crystal; symmetry; theory; VBM depth below vacuum [eV]
(2 1 0) orthorhombic BaCaTeMoO8 surface; Pnma, No. 62; ML-r2SCAN+rVV10; 7.0